Calculated results with some random noise added

N on O's site next to a vacancy of O in monoclinic HfO2 was studied in approximate HSE06, where its binding energy (attraction positive) for N_O(+2) + v_O(+2) → N_O–v_O(+4) equals -0.78 eV.